# Estimates from a network trained on simulations (not calculations)

| Crystal | Method | Remark | Gravimetric density [g/cm^3] |
|---|---|---|---|
| amorphous Si52Ti27Pb21 oxynitride with 65% N | ML-r2SCAN+rVV10 | a learned potential made the glass | 4.54 |